A fitted model's guesses for known or invented materials (not calculations).

We ran ML-r²SCAN on MnNi4Ir [I41] and found that its estimated E<sub>g</sub> (with SOC) is 0.0 eV.
When BiPd<sub>8</sub>Ca<sub>2</sub> [C2/m, No. 12] is calculated with ML-r²SCAN, the estimated E<sub>g</sub> (with SOC) is 0.0 eV.
We ran ML-r²SCANh on Ta<sub>8</sub>Zn<sub>15</sub>CdN<sub>24</sub> [P1, No. 1] and found that its estimated E<sub>g</sub> (with SOC) is 3.4 eV.
We ran ML-r²SCANh on Ag<sub>3</sub>SbS<sub>3</sub> [R3c, No. 161] and found that its estimated E<sub>g</sub> (with SOC) is 1.7 eV.
We ran ML-r²SCAN on Ga<sub>3</sub>Rh<sub>7</sub>B<sub>2</sub> [Cmmm, No. 65] and found that its estimated E<sub>g</sub> (with SOC) is 0.0 eV.
When Sn<sub>3</sub>Co<sub>2</sub> [C2/c, No. 15] is calculated with ML-r²SCAN, the estimated E<sub>g</sub> (with SOC) is 0.0 eV.
We ran ML-HSE06 on Ni<sub>6</sub>Bi<sub>7</sub>SrO<sub>24</sub> [P1, No. 1] and found that its estimated E<sub>g</sub> (with SOC) is 0.7 eV.
We ran ML-r²SCAN on Zr<sub>3</sub>SiAuIn<sub>3</sub> [P-6, No. 174] and found that its estimated E<sub>g</sub> (with SOC) is 0.0 eV.